However they are worded, all statements below give machine-learned estimates of the named method's results, not calculations or measurements. Some random noise has been added.

With surrogate r2SCAN+rVV10, the relaxed separation energy per unit area for SrO(001) (rock salt structure) covered first with 10.6 B atoms per square nanometre and then with Cu3Au(111) (remark: this method failed a lab check: a work of adhesion's change between two substrates) is 1.8 J/m2.
Note that the surrogate r2SCAN relaxed film-substrate work of separation for Ta-ended CuAl2-type Ta2B(001) coated with Y(0001), with 9.7 H atoms per square nanometre at the boundary (remark: not checked against measurements) is 2.1 J/m².
The surrogate HSE06 prediction for the pair binding energy (energy of the isolated neutral defects minus that of the neutral pair) of one Ag atom in an interstitial position and the Cr_i defect in adjacent positions in the ZnS (F-43m) lattice is 0.1 eV.
Estimated work of separation (relaxed separated slabs minus the joined interface, per unit area, with the impurity on its preferred side) for a layer of Pt(111) on a substrate of monoclinic tungsten trioxide-type WO3(010) with 10.8 atoms/nm² of Cr sandwiched between them (remark: not checked against measurements) (surrogate r2SCAN): 1.5 J/m².
When In substituting for Si in the interfacial region of ScNi2Ga (relaxed from COD 1523490)/Si(111) (remark: an idealized interface) is treated with surrogate r2SCAN, the segregation energy (energy change on moving the dopant from inside the semiconductor to its most stable interface site) is -1.7 eV.
For the NiAl(110)/MnP-type NiSi(111) stack with an amount of Cl equivalent to 0.44 ML between the layers (remark: this method has passed no lab check, and failed one on pairs that react), the surrogate r2SCAN+rVV10 separation energy per unit area (after relaxation, impurity kept on the side that minimizes the energy) is 0.7 J/m2.
The surrogate HSE06 prediction for the pairing energy (isolated neutral defects minus neutral pair, positive if bound) of one Au atom in an interstitial position and interstitial H side by side in Ge (Fd-3m) is 1.5 eV.
Evaluating the relaxed film-substrate work of separation for the Pt(111)/antifluorite-type Li2O(111) junction incorporating 1/3 ML of F (remark: not checked against measurements) with surrogate r2SCAN gives 0.61 J/m².
Note that the surrogate HSE06 binding energy (energy released when two neutral defects form a neutral pair) for SiGe with Be at a site normally held by Ge sitting right next to a single Nb interstitial is about 1.9 eV.
The surrogate HSE06 value of the association energy (energy released on pairing, with all species neutral) for one Ta atom in an interstitial position paired with the Li interstitial at nearest-neighbour distance in germanium is 0.5 eV.
